Rough figures, taken from calculations and perturbed at random

{"compound": "germanium (Ge)", "system": "pair made of substitutional As and substitutional As", "method": "approximate HSE06 hybrid DFT", "pair binding energy (positive if bound) for As_Ge^{+} + As_Ge^{+} + 2 e⁻ ⇌ (As_Ge-As_Ge)^{0} [eV]": -0.2}
{"compound": "α-quartz silicon dioxide", "space_group": "P3221", "system": "pair made of a S substitutional on O and a S substitutional on O", "method": "approximate HSE06 hybrid DFT", "pair binding energy (positive if bound) for S_O^{0} + S_O^{+} ⇌ (S_O-S_O)^{+} [eV]": 0.91}
{"compound": "gallium(III) arsenide (GaAs)", "system": "pair made of an As-on-Ga antisite and a vacancy on the Ga sublattice", "method": "approximate HSE06 hybrid DFT", "remark": "As_Ga–v_Ga(+1) can rearrange into a lower defect; As_Ga–v_Ga can rearrange into a lower defect; v_Ga can rearrange into a lower defect", "pair binding energy (positive if bound) for EF at the VBM [eV]": 1.09}
{"compound": "IGZO (InGaZnO4)", "space_group": "P2/m", "system": "pair made of an Al substitutional on Ga and a N substitutional on O, an ordered alloy", "method": "approximate HSE06 hybrid DFT", "pair binding energy (positive if bound) for Al_Ga^{0} + N_O^{0} ⇌ (Al_Ga-N_O)^{0} [eV]": -0.02}